{"compound": "SrNa2Cl4", "space_group": "Cmc2_1", "method": "ML-r²SCAN+rVV10", "hole effective mass mp* [mₑ]": 3.8}
{"compound": "Pt(100)/1L ZrSe3 contact", "method": "ML-r²SCAN+rVV10", "unrelaxed separation energy per unit area [J/m2]": 2.18}
{"compound": "In0.8125Ga0.1875As/CdS on InP(001)", "method": "ML-HSE06 + spin-orbit coupling", "remark": "this method failed a lab check", "conduction-band edge of CdS above that of In0.8125Ga0.1875As [eV]": 0.23}
{"compound": "amorphous ZrO2 covered by Ga3Hf", "method": "ML-r2SCAN", "remark": "a learned potential made the glass", "unrelaxed interfacial separation energy per unit area [J/m2]": 1.28}
{"compound": "SnMgNa2TeSe3", "space_group": "P-1", "method": "ML-r2SCAN", "shear modulus G [GPa]": 9.5}
{"compound": "ZnNa2SiTe2Se2", "space_group": "C2", "method": "ML-HSE06", "electronic dielectric constant": 5.44}
{"compound": "PtSe2(0001) [P-3m1]/PbSe(111) [Fm-3m] interface", "method": "ML-r²SCAN+rVV10", "remark": "this method failed a lab check", "ideal work of separation [J/m2]": 0.31}
{"compound": "amorphous Si44Al29B27 oxynitride with 11% N", "method": "ML-r²SCAN with HSE06's shift", "remark": "a learned potential made the glass; this method failed a lab check", "estimated Eg (Tauc) [eV]": 6.20}
{"compound": "Ta(110) bonded to VSi-terminated V3Si(001) (A15 type)", "method": "ML-r²SCAN+rVV10", "remark": "this method failed a lab check", "ideal work of separation [J/m2]": 4.82}
{"compound": "Rh27Cu3Ti4Sc2", "space_group": "P4/mmm", "method": "ML-r2SCAN", "plasma energy [eV]": 4.55}
{"compound": "Ge/SiGe (Ge fraction 0.84375) interface, pseudomorphic on Si0.875Ge0.125(001)", "method": "ML-HSE06 + spin-orbit coupling", "remark": "this method failed a lab check", "conduction-band edge of Si0.15625Ge0.84375 above that of Ge [eV]": -0.07}
{"compound": "YbHg(100) [Pm-3m]/Mg3NF3(100) [Pm-3m] interface", "method": "ML-r²SCAN+rVV10 with HSE06 band edges", "remark": "this method failed a lab check", "φBn [eV]": 1.70}